Learned estimates of DFT results for possibly hypothetical materials

H18C3I2O9 [P3m1] / ML-DFT-HSE06 / estimated bandgap energy: 4.12 eV
MoAu₂O₃ [P4̄m2] / ML-DFT-r2SCAN / ΔHf: -1.07 eV per atom
Na12Pu2Co3Ge3O20 [Pmna], (011) surface, from the bulk band edges / ML-r2SCAN+U / VBM depth below vacuum: 4.18 eV
Cu₃TiP₄O₁₆ [Pm] / ML-DD-r2SCANH with spin-orbit coupling / estimated bandgap energy: 1.87 eV
a-SiZrON (36.7 at.% Si, 2.3 at.% Zr, 26.8 at.% O and 34.1 at.% N) / ML-r2SCAN+rVV10 (remark: a learned potential made the glass) / energy of formation: -1.83 eV per atom
BaCl2 [Fm-3m], interstitial Cl, in the growth that favours it most / ML-r2SCAN with HSE06 band edges (remark: further charges may be stable) / formation energy ΔEf with the Fermi level at the center of the bandgap: 0.75 eV
BaBeCd2Se4 [P21], Be vacancy / ML-DFT-HSE06 (remark: further charges may be stable) / trap level Et − Ev (-/0): 0.79 eV
cubic calcium oxide (100)/cubic gadolinium titanate (100) interface / ML-r2SCAN+rVV10 with HSE06 band edges (remark: 4f levels left out) / hole barrier from CaO into Gd₂Ti₂O₇: 0.72 eV
tetragonal Ca₄Bi₂O(001)/rhombohedral KPrS₂(0001) interface / ML-r2SCAN+rVV10 with HSE06 band edges (remark: 4f levels left out) / hole barrier from Ca₄Bi₂O into KPrS₂: 0.80 eV
Ti3O3As2 [Cmcm], neutral O vacancy, O-rich / ML-DFT-r2SCAN / formation energy: 4.95 eV
amorphous lanthanum hafnium silicon oxide (La₀.₄₅Hf₀.₃₂Si₀.₂₃O₁.₇₇₅) / ML-r2SCAN+rVV10 (remark: a learned potential made the glass) / E: 93 GPa
La3Al2GaAs2 [Ima2] / ML-DFT-r2SCAN / bare plasma frequency ωpl: 2.46 eV
Sn₁₅Zn₁₆TeO₄₈ [P1] / ML-DFT-r2SCAN / incompressibility: 167 GPa
Hf₂Ga/indium phosphide (100) metal-semiconductor junction / ML-r2SCAN with HSE06 band edges (remark: this method failed a lab check) / n-SBH: 0.32 eV
NbTi₂C [C2/m], (001) surface plane / ML-RPBE / RPBE adsorption energy of N: -2.59 eV
a-F-P-B (36 at.% P and 22 at.% B, balance F, 2.374 g/cc) / ML-r2SCAN+rVV10 (remark: a learned potential made the glass) / energy of formation: -1.06 eV per atom